{"formula": "rubidium ozonide", "sg": "Aea2, #41", "xc": "ML-r²SCAN", "hydrostatic piezoelectric strain coefficient (magnitude) [pC/N]": 2.74}